Rough figures, taken from calculations and perturbed at random

indium phosphide (InP) (F-43m, No. 216), diffusion of In-site Zr via In vacancies, zinc-blende, 2- charge state by approximate HSE => migration barrier in all three dimensions 1.38 eV
BN (F-43m), Ti migration by the interstitial mechanism, zinc-blende, charge +2 by approximate HSE => migration barrier in all three dimensions 0.76 eV